yttrium rhodium carbide (YRhC) (P4/mmm, No. 123) by ML-r2SCAN, quasi-harmonic to first order -> mean linear thermal expansion coefficient at 300 K from r2SCAN 6.5 ppm/K
P4/mmm NbRu (111)/P4/nmm lead chlorofluoride (001) stack, fit 2 by ML-r2SCAN+rVV10 with HSE06 band edges (remark: this method failed a lab check) -> n-type barrier height 0.67 eV
praseodymium aluminum nitride (Pr$_3$AlN) (Pm$\bar{3}$m, No. 221) by ML-r2SCAN, quasi-harmonic to first order -> mean linear thermal expansion coefficient at 300 K from r2SCAN 8.2 ppm/K
YV2BiB2PdO12 (I-4m2) by ML-DFT-r2SCAN (remark: without LO-TO splitting) -> highest Γ-point phonon frequency 1093 1/cm